Surrogate-model predictions

Compound	Method	Remark	Work of separation W$_{sep}$ [J/m²]
LaOBr(001) (P4/nmm) covered by LaOS(201) (Cmce)	ML-r2SCAN+rVV10	-	0.4
SrZrN$_{2}$(10-14) (R-3m) covered by PtS(101) (P4$_{2}$/mmc)	ML-r2SCAN+rVV10	-	1.4
Cu$_{2}$CdSiS$_{4}$(110) (Pmn2$_{1}$) covered by Li$_{3}$PO$_{4}$(100) (Pnma)	ML-r2SCAN+rVV10	-	0.4
CaO(100) (Fm-3m) covered by HoTe(100) (Fm-3m)	ML-r2SCAN+rVV10	this method failed a lab check: work of separation	0.5
MgTe(10-10) (P6$_{3}$mc) covered by InTe(100) (Fm-3m)	ML-r2SCAN+rVV10	this method failed a lab check: work of separation	0.4
Ti(0001) on Ti-ended TiB2(0001) (aluminium diboride structure)	ML-r2SCAN+rVV10	this method has passed no lab check, and failed one on pairs that react	4.5
I4/mmm SrGa4(103) on P-6m2 MoC(10-10)	ML-r2SCAN+rVV10	-	2.3
Ga$_{4}$GeO$_{8}$(20-1) (C2/m) covered by Ti$_{3}$InN(100) (Pm-3m)	ML-r2SCAN+rVV10	this method failed a lab check: work of separation	1.1
GaN(11-20) (P6$_{3}$mc) covered by Ba$_{3}$GeO(010) (Pnma)	ML-r2SCAN+rVV10	-	1.1
Fe$_{2}$O$_{3}$(0001) (R-3c) covered by YI$_{3}$(0001) (R-3)	ML-r2SCAN+rVV10	-	0.3
P63/mmc MoTe2(0001) on F-43m BP(111)B	ML-r2SCAN+rVV10	-	0.4
GeSe(001) (Pnma) covered by LaN(100) (Fm-3m)	ML-r2SCAN+rVV10	-	1.2
Cr(100) (Im-3m) covered by Au(100) (Fm-3m)	ML-r2SCAN+rVV10	-	4.2
TiSi(110) (Pnma) covered by AuZn(100) (Pm-3m)	ML-r2SCAN+rVV10	-	2.3
BaHI(001) (P4/nmm) covered by Hf$_{2}$Si(211) (I4/mcm)	ML-r2SCAN+rVV10	this method failed a lab check: work of separation	0.6
Si(111) (Fd-3m) covered by LiGa(111) (Fd-3m)	ML-r2SCAN+rVV10	this method failed a lab check: work of separation	1.9